Formula, Space group, Theory, Result
Ag1 F6 Ga1 Mg1, P4_2nm, ML-r²SCAN shifted to the HSE06 gap, n_o(589 nm) 1.48
Ce4 Cu1 In3, P4/mmm, ML-DFT-r2SCAN, LSPR quality factor −ε′/ε″ (λ = 633 nm) 0.09